# Estimates from a network trained on simulations for possibly hypothetical materials

According to ML-r2SCAN meta-GGA, GdB6/AlN(0001) has an energy per unit interface area of 2.14 J/m^2.
At the ML-r2SCAN meta-GGA level, ScAl3/AlN(10-10) shows an energy per unit interface area of 1.88 J/m^2.
According to ML-r2SCAN meta-GGA, PdSi/ZnSe(110) has an energy per unit interface area of 0.98 J/m^2.
According to ML-r2SCAN meta-GGA, ErAu/ZnO(000-1) has an energy per unit interface area of -4.23 J/m^2.